Surrogate-model predictions for possibly hypothetical materials:

## Cs2Se2O7 (space group P21)
ML-r2SCAN results
remark: without LO-TO splitting
highest zone-center phonon: 952 cm⁻¹

## SnIn₂ZnO₆ (space group R3)
ML-r2SCAN results
remark: without LO-TO splitting
highest zone-center phonon: 635 cm⁻¹

## V₄Mn₃GdCsS₁₁ (space group C2/m)
ML-r²SCAN+rVV10 results
remark: without LO-TO splitting
highest zone-center phonon: 373 cm⁻¹

## Au₉AgCr₂ (space group P4/mmm)
ML-r2SCAN results
remark: without LO-TO splitting
highest zone-center phonon: 187 cm⁻¹

## Sr₆Te₃Se₂S (space group C2/m)
ML-r²SCAN+rVV10 results
remark: without LO-TO splitting
highest zone-center phonon: 192 cm⁻¹

## CuLaSrTeS₂ (space group Cmcm)
ML-r²SCAN+rVV10 results
remark: without LO-TO splitting
highest zone-center phonon: 272 cm⁻¹

## In₁₁PdCe₃ (space group P4/mmm)
ML-r2SCAN results
remark: without LO-TO splitting
highest zone-center phonon: 170 cm⁻¹

## InSc₃N₂ (space group P6₃/mmc)
ML-r2SCAN results
remark: without LO-TO splitting
highest zone-center phonon: 538 cm⁻¹

## Ni₆ScGe₄ (space group P6̄m2)
ML-r2SCAN results
remark: without LO-TO splitting
highest zone-center phonon: 302 cm⁻¹

## Al₃Fe₂H₄Pd (space group P3m1)
ML-r2SCAN results
remark: without LO-TO splitting
highest zone-center phonon: 1363 cm⁻¹

## copper(I) sulfide (space group Fd3̄m)
ML-r2SCAN results
remark: without LO-TO splitting
highest zone-center phonon: 418 cm⁻¹

## Cd₂H₄O₂ (space group Pna2₁)
ML-r²SCAN+rVV10 results
remark: without LO-TO splitting
highest zone-center phonon: 3775 cm⁻¹

## Cd₃LuP₃ (space group P6₃/mmc)
ML-HSE06 results
remark: without LO-TO splitting
highest zone-center phonon: 327 cm⁻¹

## Mg2GeO4 (space group Im-3)
ML-r2SCAN results
remark: without LO-TO splitting
highest zone-center phonon: 786 cm⁻¹

## Ba2TiO3(TeO3) (space group R3)
ML-r2SCAN results
remark: without LO-TO splitting
highest zone-center phonon: 763 cm⁻¹

## Be2SeS (space group P4/mmm)
ML-r2SCAN results
remark: without LO-TO splitting
highest zone-center phonon: 584 cm⁻¹

## V₂TiO₆ (space group I4/mmm)
ML-r²SCAN+U results
remark: without LO-TO splitting
highest zone-center phonon: 841 cm⁻¹

## SmS2 (space group Imma)
ML-r2SCAN results
remark: without LO-TO splitting
highest zone-center phonon: 434 cm⁻¹

## Sr₃OS₂ (space group P6₃mc)
ML-r²SCAN+rVV10 results
remark: without LO-TO splitting
highest zone-center phonon: 416 cm⁻¹

## V₂Ta₃Sm₂Nd₃O₂₀ (space group P2₁/c)
ML-HSE06 results
remark: without LO-TO splitting
highest zone-center phonon: 964 cm⁻¹

## V₂ZnBaK₂O₈ (space group P3̄)
ML-r²SCAN+U results
remark: without LO-TO splitting
highest zone-center phonon: 931 cm⁻¹

## Sr2HfS4 (space group P4122)
ML-r2SCAN results
remark: without LO-TO splitting
highest zone-center phonon: 352 cm⁻¹

## LiZnAs (space group P4/nmm)
ML-r²SCANh results
remark: without LO-TO splitting
highest zone-center phonon: 340 cm⁻¹

## TiOHCl (space group Pnma)
ML-r²SCAN+U+rVV10 results
remark: without LO-TO splitting
highest zone-center phonon: 3099 cm⁻¹

## mercuric fluoride (space group Pnma)
ML-r2SCAN results
remark: without LO-TO splitting
highest zone-center phonon: 386 cm⁻¹

## Mg₂TeS (space group Pna2₁)
ML-r²SCAN+rVV10 results
remark: without LO-TO splitting
highest zone-center phonon: 345 cm⁻¹

## W₂Mg₃O₉ (space group C2/c)
ML-HSE06 results
remark: without LO-TO splitting
highest zone-center phonon: 964 cm⁻¹

## NdSr₄SbCl₄O₁₈ (space group C2/m)
ML-r2SCAN results
remark: without LO-TO splitting
highest zone-center phonon: 988 cm⁻¹

## CrNaScF₆ (space group C2)
ML-r²SCAN+U results
remark: without LO-TO splitting
highest zone-center phonon: 545 cm⁻¹

## SiAsS (space group C2/m)
ML-r2SCAN results
remark: without LO-TO splitting
highest zone-center phonon: 548 cm⁻¹

## Pb₃Ge₂Se₆ (space group R3̄c)
ML-r2SCAN results
remark: without LO-TO splitting
highest zone-center phonon: 253 cm⁻¹

## TaBiLi₂O₆ (space group R3)
ML-r²SCAN+rVV10 results
remark: without LO-TO splitting
highest zone-center phonon: 802 cm⁻¹